# Values estimated by a neural network for materials that may not exist (not calculations)

When the C_S defect in trigonal Pd3P2S8 (space group P-3m1, #164) is calculated with ML-r2SCAN+rVV10 with HSE06 band edges (remark: further charges may be stable), the E(1+/0) - E_VBM is 0.77 eV.

We ran ML-HSE06 on the Br_O defect in rhombohedral HgCd2O3 (space group R-3m, #166) (remark: further charges may be stable) and found that its E(1+/0) - E_VBM is 1.34 eV.

When the V_P defect in trigonal CaZn2P2 (space group P-3m1, #164) is calculated with ML-r2SCAN+rVV10 with HSE06 band edges (remark: further charges may be stable), the E(1+/0) - E_VBM is 1.01 eV.

When the C_N defect in cubic Ca2NF (space group Fd-3m, #227) is calculated with ML-DD-RSH-CAM (remark: further charges may be stable), the E(1+/0) - E_VBM is 1.76 eV.

We ran ML-r2SCAN with HSE06 band edges on F vacancy in SrGeF6 (space group R-3m) (remark: further charges may be stable) and found that its E(1+/0) - E_VBM is 5.42 eV.

When F vacancy in K3RbTl4F16 (space group C2/c) is calculated with ML-HSE06 (remark: further charges may be stable), the E(1+/0) - E_VBM is 3.91 eV.

When the Zr_Sc defect in orthorhombic ScOCl (space group Pmmn, #59) is calculated with ML-r2SCAN+rVV10 with HSE06 band edges (remark: further charges may be stable), the E(1+/0) - E_VBM is 4.82 eV.

We ran ML-r2SCAN with HSE06 band edges on the Ge_Ga defect in orthorhombic RuGa2 (space group Fddd, #70) (remark: further charges may be stable) and found that its E(1+/0) - E_VBM is 0.56 eV.

We ran ML-r2SCAN+rVV10 with HSE06 band edges on the V_H defect in triclinic CsPH2Cl8 (space group P-1, #2) (remark: further charges may be stable) and found that its E(1+/0) - E_VBM is 1.57 eV.

We ran ML-r2SCAN+rVV10 with HSE06 band edges on the Cd_i defect in cubic Cd3PdSe3S (space group P-43m, #215) (remark: further charges may be stable) and found that its E(1+/0) - E_VBM is 0.84 eV.

We ran ML-HSE06 on the Te_N defect in monoclinic Al7BN8 (space group Cm, #8) (remark: further charges may be stable) and found that its E(1+/0) - E_VBM is 4.15 eV.

When the Ga_i defect in praseodymium gallium garnet (Pr3Ga5O12) is calculated with ML-DD-RSH-CAM (remark: further charges may be stable; 4f levels left out), the E(1+/0) - E_VBM is 6.31 eV.

We ran ML-HSE06 on the N_Se defect in tetragonal GeSe2 (space group I-42d, #122) (remark: further charges may be stable) and found that its E(1+/0) - E_VBM is 0.13 eV.

We ran ML-r2SCAN+rVV10 with HSE06 band edges on the Ce_Cd defect in cubic Cd11HgTe2S10 (space group P-43m, #215) (remark: further charges may be stable) and found that its E(1+/0) - E_VBM is 1.53 eV.

We ran ML-r2SCAN with HSE06 band edges on the v_V defect in monoclinic GdV3O9 (space group P21/m, #11) (remark: further charges may be stable) and found that its E(1+/0) - E_VBM is 1.44 eV.

We ran ML-HSE06 on the Cu_i defect in α-CaF2 (remark: further charges may be stable) and found that its E(1+/0) - E_VBM is 7.48 eV.